Machine-learning estimates, not calculations

The Sr_Hf-Be_i pair in baddeleyite-type HfO2 was studied in ML-predicted HSE06 (remark: shallow levels aren't counted), where its distance of the 0/-2 level below the conduction band equals 0.87 eV.